Estimates for ideal, clean interfaces

Formula  Theory  Remark  Ideal work of separation (W_sep) [J m⁻²]
P63/mcm Zr5Ge3(10-10) on R-3m AgScO2(0001)  ML-estimated r2SCAN+rVV10  this method failed a lab check: work of separation  2.81